The following values are all machine-learning estimates of the named functional's results, rather than calculations or measurements. Some random noise has been added.

In this work, the segregation energy (final minus initial energy as the dopant leaves the semiconductor interior for the best interface site) for a single Sc interstitial at the interface between Al and Si(111) (remark: an idealized interface) at the ML-r2SCAN level is -2.8 eV.
Evaluating the best-site segregation energy (interface minus semiconductor interior) for an extra O atom between lattice sites at the plane of contact between Zn and Si(001) (remark: an idealized interface) with ML-r2SCAN gives -0.7 eV.
We report the ML-r2SCAN bulk-to-interface transfer energy (dopant energy at the best interface site minus that in the semiconductor) for one Ti atom in an interstitial position at the Ge(001) face beneath a layer of amorphous Al0.8Y0.2O1.5 (remark: an idealized interface; a learned potential made the glass) as -3.5 eV.
Evaluating the segregation energy (minimum dopant energy over interface sites minus its energy within the semiconductor) for As substituting for Ge located at the Ge(001)/Mo3Ge boundary (remark: an idealized interface) with ML-r2SCAN gives -1.2 eV.
The best-site segregation energy (interface minus semiconductor interior) obtained with ML-r2SCAN for an extra vanadium atom between lattice sites in the interfacial region of Pb/Si(001) (remark: an idealized interface) is about -0.3 eV.
In the ML-r2SCAN description of substitutional Ge on the Si site sitting between the PtSn2 (relaxed from COD 1539835) film and the Si(001) surface (remark: an idealized interface), the energy of segregation (dopant at the optimal interface site minus dopant in the semiconductor) is -0.1 eV.
In ML-r2SCAN, the segregation energy (final minus initial energy as the dopant leaves the semiconductor interior for the best interface site) associated with In on a host lattice site at the plane of contact between TiSi and SiGe(001) (remark: an idealized interface) is -0.79 eV.
We report the ML-r2SCAN best-site segregation energy (interface minus semiconductor interior) for the La5Si3 (relaxed from COD 1531377)/SiGe(001) interface with the Au_i defect (remark: an idealized interface) as -3.7 eV.
In the case of an interface between TiNi2Ga and Si(001) containing an extra N atom between lattice sites (remark: an idealized interface), the segregation energy (final minus initial energy as the dopant leaves the semiconductor interior for the best interface site) from ML-r2SCAN is -1.98 eV.
The ML-r2SCAN dopant segregation energy (best interface site relative to the semiconductor interior, negative if the interface is preferred) for the Ga-on-Si substitution where Ti3Sb (relaxed from COD 1531827) meets Si(001) (remark: an idealized interface) is -0.92 eV.
The value we adopt for the ML-r2SCAN dopant segregation energy (positive if the dopant prefers the semiconductor interior to every interface site) of an interface between PtGe2 (CaCl2 type) and Ge(111) containing In substituting for Ge (remark: an idealized interface) is -0.9 eV.
According to ML-r2SCAN, the interface segregation energy (lowest-energy interface site minus semiconductor bulk site) for interstitial Al at the NbGe2/Si(110) interface (remark: an idealized interface) equals -2.2 eV.
Our ML-r2SCAN estimate of the bulk-to-interface segregation energy for Au at an interstitial site at the Ge(110) face beneath a layer of Zr5Si3 (remark: an idealized interface) is about -2.71 eV.
The table lists the ML-r2SCAN bulk-to-interface transfer energy (dopant energy at the best interface site minus that in the semiconductor) for interstitial vanadium at the SiGe(110) face beneath a layer of Ir (fcc) (remark: an idealized interface) as -1.9 eV.
Result for an interstitial Na atom at the plane of contact between PdSn3 and Si(001) (remark: an idealized interface), ML-r2SCAN level, interfacial segregation energy: -2.07 eV.
In the case of substitutional P on the Si site at the plane of contact between RhSn2 and Si(001) (remark: an idealized interface), the segregation energy (final minus initial energy as the dopant leaves the semiconductor interior for the best interface site) from ML-r2SCAN is -0.6 eV.
If you need the segregation energy (negative when the best interface site is more stable than a site inside the semiconductor) for Te occupying one Si site at the interface that Si(001) forms with Zr5Ge3 (remark: an idealized interface), ML-r2SCAN gives -2.64 eV.
The ML-r2SCAN prediction for the segregation energy (final minus initial energy as the dopant leaves the semiconductor interior for the best interface site) of the Pd_i defect located at the Si(001)/amorphous Al0.6Nd0.4O1.5 boundary (remark: an idealized interface; a learned potential made the glass) is -0.36 eV.
